Surrogate-model predictions

{"compound": "C", "space_group": "Fd-3m", "system": "F interstitial defect paired with substitutional N", "method": "ML-estimated HSE06", "association energy for N_C^0 + F_i^-1 → (N_C-F_i)^-1 (isolated defects minus complex) [eV]": 1.06}
{"compound": "bixbyite In2O3", "space_group": "Ia-3", "system": "O vacancy paired with As incorporated on the O sublattice", "method": "ML-estimated HSE06", "association energy for Fermi level in the middle of the gap (isolated defects minus complex) [eV]": -0.33}
{"compound": "Si", "system": "Cl interstitial defect paired with substitutional Au", "method": "ML-HSE06", "association energy for Au_Si^-1 + Cl_i^+1 → (Au_Si-Cl_i)^0 (isolated defects minus complex) [eV]": 1.25}
{"compound": "zinc-blende GaP", "space_group": "F-43m", "system": "Te on P's site next to interstitial vanadium (V, which isn't a vacancy)", "method": "ML-HSE06", "association energy for neutral defects (isolated defects minus complex) [eV]": 0.33}
{"compound": "rutile GeO2", "space_group": "P42/mnm", "system": "Ba on Ge's site next to N on O's site", "method": "ML-estimated HSE06", "association energy for Ba_Ge^+1 + N_O^+2 → (Ba_Ge-N_O)^+3 (isolated defects minus complex) [eV]": 3.63}
{"compound": "α-quartz SiO2", "space_group": "P3221", "system": "F interstitial defect paired with Sr incorporated on the Si sublattice", "method": "ML-predicted HSE06", "association energy for Sr_Si^0 + F_i^0 → (Sr_Si-F_i)^0 (isolated defects minus complex) [eV]": 2.3}
{"compound": "MgO", "system": "Na incorporated on the Mg sublattice paired with C incorporated on the O sublattice", "method": "ML-estimated HSE06", "association energy for C_O^+6 + Na_Mg^-1 → (C_O-Na_Mg)^+5 (isolated defects minus complex) [eV]": 3.12}
{"compound": "Ge", "system": "Ni interstitial defect paired with a Cl interstitial defect", "method": "ML-HSE06", "association energy for Fermi level at the valence band maximum (isolated defects minus complex) [eV]": 0.26}